Machine-learning estimates, not calculations

At the ML-predicted r2SCAN+rVV10 level, Pm-3m ErMg(110) on I222 Ag2BaSnSe4(001) (remark: this method failed a lab check: work of separation) shows a work of interfacial separation of 2.14 J/m².

According to ML-predicted r2SCAN+rVV10, VIr3(100) (Pm-3m) deposited on CaSnO3(001) (Pnma) (remark: this method failed a lab check: work of separation) has a work of interfacial separation of 3.38 J/m².

At the ML-predicted r2SCAN+rVV10 level, ZnSb(010) (Pbca) deposited on Pr2O2Se(01-11) (P-3m1) shows a work of interfacial separation of 0.63 J/m².

According to ML-predicted r2SCAN+rVV10, TiC(100) (Fm-3m) deposited on CaTi2O4(021) (Cmcm) has a work of interfacial separation of 2.9 J/m².

According to ML-predicted r2SCAN+rVV10, Im-3m K(110) on Im-3m V(110) has a work of interfacial separation of 0.95 J/m².

At the ML-predicted r2SCAN+rVV10 level, TiSb2(112) (I4/mcm) deposited on ZnO(0001)A (P6_3mc) (remark: this method failed a lab check: work of separation) shows a work of interfacial separation of 1.95 J/m².

At the ML-predicted r2SCAN+rVV10 level, MoSi2(110) (I4/mmm) deposited on Ti3Al(10-10) (P6_3/mmc) shows a work of interfacial separation of 4.24 J/m².

According to ML-predicted r2SCAN+rVV10, RuAl(110) (Pm-3m) deposited on Ba2ZnBi2(011) (Ibam) (remark: this method failed a lab check: work of separation) has a work of interfacial separation of 1.88 J/m².

According to ML-predicted r2SCAN+rVV10, TiAl(110) (P4/mmm) deposited on TaNi3(001) (Pmmn) has a work of interfacial separation of 4.07 J/m².

At the ML-predicted r2SCAN+rVV10 level, Co2FeAl(111) (Fm-3m) deposited on WC(10-10) (P-6m2) shows a work of interfacial separation of 4.6 J/m².

At the ML-predicted r2SCAN+rVV10 level, BeO(10-10) (P6_3mc) deposited on BaTiO3(100) (Amm2) shows a work of interfacial separation of 1.1 J/m².

At the ML-predicted r2SCAN+rVV10 level, ZnAl2S4(111) (Fd-3m) deposited on La2O2S(0001) (P-3m1) shows a work of interfacial separation of 1.33 J/m².

According to ML-predicted r2SCAN+rVV10, YAg(111) (Pm-3m) deposited on Sn(101) (I4_1/amd) has a work of interfacial separation of 2.22 J/m².

According to ML-predicted r2SCAN+rVV10, SrSnO3(001) (Pnma) deposited on LaGaO3(100) (Pnma) has a work of interfacial separation of 3.06 J/m².

According to ML-predicted r2SCAN+rVV10, Pm-3m NdCd(100) on I4/m Zr5Te4(110) has a work of interfacial separation of 1.61 J/m².

At the ML-predicted r2SCAN+rVV10 level, Fm-3m Al(111) on R-3 CrCl3(0001) (remark: this method failed a lab check: work of separation) shows a work of interfacial separation of 0.26 J/m².